* film of LiPb(101̄1) (R3̄m) on ZnTe(110) (F4̄3m): ML-r2SCAN+rVV10 (remark: this method failed a lab check) work of separation 0.67 J/m²
* film of Al(111) (Fm3̄m) on Pr₂O₂Te(101) (I4/mmm), fit 2: ML-r2SCAN+rVV10 (remark: this method failed a lab check) work of separation 0.73 J/m²
* film of InSe(0001) (P6₃/mmc) on TlI(001) (Cmcm): ML-r2SCAN+rVV10 (remark: this method failed a lab check) work of separation 0.25 J/m²
* film of RbLaSe₂(101̄4) (R3̄m) on CuGaS₂(110) (I4̄2d), fit 2: ML-r2SCAN+rVV10 (remark: this method failed a lab check) work of separation 0.51 J/m²
* F-43m GaSb(100) on I41md TaP(001): ML-r2SCAN+rVV10 (remark: this method failed a lab check) work of separation 3.19 J/m²
* film of HfSi₂(010) (Cmcm) on AcHg(110) (Pm3̄m), fit 3: ML-r2SCAN+rVV10 (remark: this method failed a lab check) work of separation 2.55 J/m²
* film of Si(110) (Fd3̄m) on BaSrTi₂O₆(100) (I4mm) [perovskite (110)]: ML-r2SCAN+rVV10 (remark: this method failed a lab check) work of separation 1.87 J/m²
* film of LaMg₃(111) (Fm3̄m) on Cu₂HgGeS₄(110) (I4̄2m): ML-r2SCAN+rVV10 (remark: this method failed a lab check) work of separation 2.76 J/m²
* film of GeTe(100) (Fm3̄m) on BeSe(100) (F4̄3m): ML-r2SCAN+rVV10 (remark: this method failed a lab check) work of separation 0.54 J/m²
* film of Zr₂Ni(211) (I4/mcm) on Ba₂CaWO₆(110) (I4/m): ML-r2SCAN+rVV10 (remark: this method failed a lab check) work of separation 2.25 J/m²
* film of K₂PtCl₆(111) (Fm3̄m) on LaOS(110) (Cmce): ML-r2SCAN+rVV10 (remark: this method failed a lab check) work of separation 0.51 J/m²
* film of Cu₂CdSnTe₄(001) (I4̄2m) on Cu₂ZnGeSe₄(001) (I4̄2m): ML-r2SCAN+rVV10 (remark: this method failed a lab check) work of separation 0.81 J/m²
* film of NiAl(111) (Pm3̄m) on W(110) (Im3̄m), fit 2: ML-r2SCAN+rVV10 (remark: this method failed a lab check) work of separation 4.54 J/m²
* film of ZnP₂(001) (P4₃2₁2) on Si(110) (Fd3̄m), fit 4: ML-r2SCAN+rVV10 (remark: this method failed a lab check) work of separation 1.30 J/m²
* film of Ni₃S₂(011̄2) (R32) on WSi₂(101) (I4/mmm): ML-r2SCAN+rVV10 (remark: this method failed a lab check) work of separation 2.43 J/m²
* film of NbP(001) (I4₁md) on Hf₅Te₄(110) (I4/m): ML-r2SCAN+rVV10 (remark: this method failed a lab check) work of separation 2.42 J/m²
* film of BaTiO₃(100) (P4mm) on SnO₂(100) (P4₂/mnm): ML-r2SCAN+rVV10 (remark: this method failed a lab check) work of separation 1.32 J/m²
* film of NbIr(110) (P4/mmm) on Bi₂Se₃O₁₀(100) (C2/c): ML-r2SCAN+rVV10 (remark: this method failed a lab check) work of separation 3.98 J/m²
* film of PdSb₂(110) (Pa3̄) on LaPd₃(110) (Pm3̄m), fit 3: ML-r2SCAN+rVV10 (remark: this method failed a lab check) work of separation 2.60 J/m²
* film of CdS(110) (F4̄3m) on TiB₂(101̄2) (P6/mmm), fit 4: ML-r2SCAN+rVV10 (remark: this method failed a lab check) work of separation 2.28 J/m²
* film of LaInO₃(001) (Pnma) on BaSnO₃(110) (Pm3̄m): ML-r2SCAN+rVV10 (remark: this method failed a lab check) work of separation 3.05 J/m²
* film of MnGa(101) (P4/mmm) on MgS(100) (Fm3̄m): ML-r2SCAN+rVV10 (remark: this method failed a lab check) work of separation 0.68 J/m²
* Pm-3m ScRh3(111) on R3m InGaZnO4(11-20): ML-r2SCAN+rVV10 (remark: this method failed a lab check) work of separation 2.26 J/m²
* film of Fe(110) (Im3̄m) on KO(010) (Cmce): ML-r2SCAN+rVV10 (remark: this method failed a lab check) work of separation 0.93 J/m²
* film of Sb₂Te₃(0001) (R3̄m) on Cu₃PSe₄(010) (Pmn2₁): ML-r2SCAN+rVV10 (remark: this method failed a lab check) work of separation 0.29 J/m²
* film of HfRu(110) (Pm3̄m) on Si₃Ge(112) (P4̄m2) [diamond structure (110)]: ML-r2SCAN+rVV10 (remark: this method failed a lab check) work of separation 3.61 J/m²
* P63/mmc Ti2InN(0001) on C2/m TaAs2(20-1): ML-r2SCAN+rVV10 (remark: this method failed a lab check) work of separation 4.03 J/m²
* film of Ti(0001) (P6₃/mmc) on Li₃NbO₄(110) (I4̄3m): ML-r2SCAN+rVV10 (remark: this method failed a lab check) work of separation 2.18 J/m²
* film of YSi₂(101̄1) (P6/mmm) on GaGe(101̄0) (P6₃/mmc): ML-r2SCAN+rVV10 (remark: this method failed a lab check) work of separation 1.27 J/m²
* film of Y₃GaO₆(110) (Cmc2₁) on NiWO₄(120) (P2/c): ML-r2SCAN+rVV10 (remark: this method failed a lab check) work of separation 1.48 J/m²
* film of GdTaO₄(111̄) (P2/c) on MgH₂(100) (P4₂/mnm): ML-r2SCAN+rVV10 (remark: this method failed a lab check) work of separation 1.16 J/m²
* film of MoO₂(101̄) (P2₁/c) on CrN(100) (Fm3̄m): ML-r2SCAN+rVV10 (remark: this method failed a lab check) work of separation 1.76 J/m²